Machine-learning estimates for possibly hypothetical materials (not first-principles results).

With ML-r2SCAN+U and HSE06, we obtain for manganese selenite (R-3) a static dielectric constant ε0 of 9.2.
With ML-hybrid DFT (HSE06), we obtain for CsLaS2 (R-3m) a predicted electronic band gap of 3.30 eV.
Calculations on SrCa3Rh (Pm-3m) with ML-DFT (r2SCAN) yield a plasma frequency of 3.50 eV.
With an ML model of a dielectric-dependent hybrid + SOC, we obtain for the interface of Ba0.5Sr0.5Sn0.5Ge0.5O3 with KTa0.75Sb0.25O3, pseudomorphic on La0.5Y0.5Ga0.25Sc0.75O3(001) (remark: this method failed a lab check) an electron barrier from Ba0.5Sr0.5Sn0.5Ge0.5O3 into KTa0.75Sb0.25O3 of 1.13 eV.
Calculations on Ba6Mg19In4 (P1) with ML-DFT (r2SCAN) yield a predicted electronic band gap of 0.00 eV.
Calculations on amorphous Hf79Ge21 oxynitride with 47% N with ML-r2SCAN+rVV10 (remark: a learned potential made the glass) yield a density ρ of 9.03 g/cc.
With ML-hybrid DFT (HSE06), we obtain for Ag on Zn's site in AgZnBiSe3 (Pm) (remark: further charges may be stable) a trap level Et − Ev (0/1-) of 0.00 eV.
Calculations on P-3m1 La2O3(0001) on P-4m2 AlInP2(112) [zincblende (110)] with ML-r2SCAN+rVV10 (remark: this method failed a lab check) yield a work of separation of 1.43 J/m2.
With ML-r2SCAN+rVV10 with HSE06 band edges, we obtain for a dicobalt boride (110)/tetragonal lead titanate (210) Schottky contact (remark: this method failed a lab check) an n-type barrier height of 0.85 eV.
Calculations on glassy Co25Fe47Hf16Zr12 with ML-DFT (r2SCAN) (remark: a learned potential made the glass) yield a ΔEf of -0.02 eV/atom.
With ML-r2SCAN+rVV10, we obtain for Co(0001) on Zr-ended Zr2SnC(0001) (211 MAX structure) (remark: this method failed a lab check) a work of separation of 4.47 J/m2.
With ML-r2SCAN with HSE06 band edges, we obtain for a substitutional Mg impurity at the Pr site (Mg_Pr) in Sr4Pr2BrN4F7 (P21/c) (in the growth that favours it most) (remark: further charges may be stable) a formation energy with the Fermi level at midgap of 1.38 eV.